Learned estimates of DFT results (not first-principles results)

1. CrB2O6(101) surface (I-42m, #121): ML-r2SCAN ionization potential (IP) 8.35 eV
2. Al4InGa15BiAs21(11-20) surface (P3m1, #156): ML-r2SCAN ionization potential (IP) 5.10 eV
3. InSiS(0001) surface (R-3m, #166): ML-r²SCAN+D4 ionization potential (IP) 5.93 eV
4. Mn2TeBr2(001) surface (I-4m2, #119): ML-r²SCAN+rVV10 ionization potential (IP) 6.01 eV
5. lanthanum oxide(111) surface (Ia-3, #206): ML-r2SCAN ionization potential (IP) 4.88 eV
6. LiC2N3 (Cmcm), (130) surface: ML-r2SCAN ionization potential (IP) 6.24 eV
7. cesium erbium zinc telluride (CsErZnTe3) (Cmcm, #63), (131) surface: ML-r2SCAN (remark: 4f levels left out) ionization potential (IP) 4.78 eV
8. silver lead iodide (AgPbI3) (R-3, #148), (0001) surface: ML-r²SCAN+rVV10 ionization potential (IP) 6.28 eV
9. bismuth vanadium oxide (Bi4V2O11) (P-1, #2), (10-2) surface: ML-r²SCAN+U ionization potential (IP) 6.23 eV
10. Na2Mn2(SO4)3 (Pbcn), (100) surface: ML-r²SCAN+U ionization potential (IP) 6.18 eV
11. GdLaH2O2 (R3m), (10-11) surface: ML-r2SCAN ionization potential (IP) 5.07 eV
12. calcium iron sulfide (CaFe2S4) (Fd-3m, #227), (311) surface: ML-r²SCAN+U+rVV10 ionization potential (IP) 5.43 eV
13. MnFe4PSe4(100) surface (Cmme, #67): ML-r2SCAN ionization potential (IP) 5.07 eV
14. GaTeI(010) surface (Pnma, #62): ML-r²SCAN+rVV10 ionization potential (IP) 5.99 eV
15. potassium indium phosphide (K3InP2) (Ibam, #72), (211) surface: ML-r²SCAN+rVV10 ionization potential (IP) 2.54 eV
16. BaO2 (I4/mmm), (001) surface: ML-r2SCAN ionization potential (IP) 4.69 eV